# Estimates from a network trained on simulations

[ML-r2SCAN meta-GGA] In3V/hafnium silicate stack, with 7 interfacial O atoms per nm² (remark: a learned potential made the glass; this method failed a lab check): effective work function of the metal on the dielectric = 4.72 eV
[ML-r2SCAN meta-GGA] HfMgGe5S9 [P2_1/c, no. 14]: shear modulus = 19.1 GPa